Predictions of a model fitted to DFT for possibly hypothetical materials (not first-principles results).

Within ML-r²SCAN, SrPdTeO₆ (P3̄1c) is found to have an effective mass of holes of 5 m_e.
Within ML-r²SCAN, Zr3Al2NiSnRu2 (P-62m) is found to have an E_form of -0.6 eV atom⁻¹.